Properties predicted by machine learning for real and hypothetical materials (not simulated directly):

Calculations on BaTaMg2O8 (P-3m1, no. 164) with ML-r2SCAN+U yield an elastic stiffness constant C44 of 32.3 GPa.

Calculations on HfNi8 (I4/mmm) with ML-r2SCAN yield an elastic stiffness constant C44 of 125.6 GPa.

Calculations on SrBiTeO6 (P-31c, no. 163) with ML-r2SCAN yield an elastic stiffness constant C44 of 35.3 GPa.

Calculations on VZn5Si2 (R-3m) with ML-r2SCAN yield an elastic stiffness constant C44 of 39.1 GPa.